Formula & Theory & ρ$_{mass}$ [g/cc] \\
\hline
amorphous Ge27Sb40Se16Te17 & an ML model of a learned potential & 5.53 \\